Properties predicted by machine learning for materials that may not exist (not first-principles results)

With ML-r2SCAN+rVV10, we obtain for ScC<sub>3</sub>N<sub>5</sub> [Pmma, no. 51] a spacing of the two lowest CBs of 0.08 eV. With ML-r2SCAN, we obtain for La<sub>2</sub>SiSn<sub>2</sub>PPd<sub>4</sub> [P4/nmm, no. 129] a ħω_p (intraband, unscreened) of 4.28 eV. With ML-r2SCAN+rVV10, we obtain for EuKS<sub>2</sub> [R-3m, no. 166] an elastic modulus (E) of 61 GPa. Calculations on Np<sub>2</sub>CaSrSe<sub>4</sub> [P2/m, no. 10] with ML-r2SCAN+rVV10 yield an elastic constant C<sub>33</sub> of 94 GPa. With ML-r2SCAN, we obtain for AlVSn4 [I4/mcm] a universal elastic anisotropy index of 0.31. With ML-r2SCAN, we obtain for Pt<sub>4</sub>Ir<sub>2</sub>Sc<sub>3</sub> [C2/m, no. 12] an Im(ε) at 633 nm of 24.8. With ML-r2SCAN, we obtain for Zn<sub>4</sub>CuSr [Pmma, no. 51] a solar absorptance of an opaque sample of 29.6 %. Calculations on Pmmn TaNi3(100) on R3m InGaZnO4(11-20) with ML-r2SCAN+rVV10 yield a dipole potential step across the interface of 0.83 eV.